At the ML-r2SCAN meta-GGA level, TaRh3 in contact with Ge (110) shows an interfacial energy of 0.4 J/m^2.